Output of a DFT surrogate for materials that may not exist:

According to ML-r2SCAN, NaSrTeF (space group P4/nmm) (remark: without LO-TO splitting) has a highest-frequency Γ mode without LO–TO splitting of 264 1/cm.